Machine-learning estimates, not calculations

formula & theory & remark & work of separation [J m-2] \\
\hline
Pm-3m VTc(111) on I4/mcm KInTe2(100) & estimated r2SCAN+rVV10 & this method failed a lab check: work of separation & 2.25 \\
ditantalum silicide (112) deposited on niobium(110) & estimated r2SCAN+rVV10 & - & 4.44 \\
Fm-3m NdTe(100) on P4/mmm TaRu(110) & estimated r2SCAN+rVV10 & - & 2.25 \\
P63/mmc Be(0001) on Fm-3m Pd(111) & estimated r2SCAN+rVV10 & - & 4.77 \\
sodium chloride (110) deposited on indium antimonide (110) & estimated r2SCAN+rVV10 & - & 0.22 \\
Nb$_{5}$B$_{6}$(010) deposited on rubidium hexachlorostannate (100) & estimated r2SCAN+rVV10 & this method failed a lab check: work of separation & 0.51 \\
titanium monoboride (101) deposited on Mo$_{2}$GaC(0001) & estimated r2SCAN+rVV10 & - & 5.1 \\
Pmmn Cu3Ge(100) on P4/nmm Ta2Se(001) & estimated r2SCAN+rVV10 & - & 0.69 \\
HfMo$_{2}$(100) deposited on Sr$_{3}$SnO(100) & estimated r2SCAN+rVV10 & - & 2.67 \\
lead(111) deposited on YAg(110) & estimated r2SCAN+rVV10 & - & 1.66 \\
YPt$_{2}$(110) deposited on boron phosphide (110) & estimated r2SCAN+rVV10 & this method failed a lab check: work of separation & 2.68 \\
P63/mmc SrAgP(10-10) on I4/mcm TlInSe2(100) & estimated r2SCAN+rVV10 & - & 0.66 \\
V$_{3}$Sb(100) deposited on Zr$_{9}$S$_{2}$(001) & estimated r2SCAN+rVV10 & - & 3.86 \\
gold(111)/lithium aluminate (100) (γ-LiAlO2 structure) interface & estimated r2SCAN+rVV10 & this method failed a lab check: a work of adhesion's change between two substrates & 0.52 \\
Pd$_{16}$S$_{7}$(110) deposited on fcc cobalt(100) & estimated r2SCAN+rVV10 & - & 3.25 \\
NdPt$_{2}$(110) deposited on Na$_{3}$OCl(110) & estimated r2SCAN+rVV10 & this method failed a lab check: work of separation & 1.43 \\
aluminum(111) deposited on LaGa$_{2}$(0001) & estimated r2SCAN+rVV10 & - & 2.12 \\
hafnium diboride (0001) deposited on BaPdS$_{2}$(110) & estimated r2SCAN+rVV10 & this method failed a lab check: work of separation & 3.2 \\
Pnnm Pd2B(010) on I4/mmm Y2BiO2(001) & estimated r2SCAN+rVV10 & - & 2.7 \\
tantalum phosphide (103) deposited on silicon ditelluride (10-10) & estimated r2SCAN+rVV10 & - & 1.06 \\
dicobalt silicide (001) deposited on FeNi(100) & estimated r2SCAN+rVV10 & - & 5.45 \\
Pa-3 PdAs2(111) on P63/mmc Nb4AlC3(0001) & estimated r2SCAN+rVV10 & - & 3.76 \\
molybdenum disilicide (001) deposited on strontium(10-10) & estimated r2SCAN+rVV10 & - & 2.24 \\
Pnma CoB(001) on P4/nmm InBi(001) & estimated r2SCAN+rVV10 & - & 1.35 \\
zirconium monosilicide (010) deposited on dysprosium dihydride (110) & estimated r2SCAN+rVV10 & - & 1.65 \\
nickel subsulfide (10-11) deposited on AlInN$_{2}$(010) [wurtzite (10-10)] & estimated r2SCAN+rVV10 & this method failed a lab check: work of separation & 1.42 \\
potassium magnesium fluoride (100) deposited on Ca$_{4}$As$_{2}$O(001) & estimated r2SCAN+rVV10 & - & 0.7 \\
beryllium selenide (110) deposited on magnesium silicon nitride (010) & estimated r2SCAN+rVV10 & - & 0.87 \\
yttrium orthoaluminate (001) deposited on cubic zinc sulfide (110) & estimated r2SCAN+rVV10 & - & 1.51 \\
silver gallium sulfide (110) deposited on arsenic telluride (100) & estimated r2SCAN+rVV10 & - & 0.4 \\
chromium aluminum carbide (0001) deposited on TiRe(110) & estimated r2SCAN+rVV10 & - & 5.99 \\
Fm-3m Th(111) on I4/mcm TiSb2(112) & estimated r2SCAN+rVV10 & - & 2.31 \\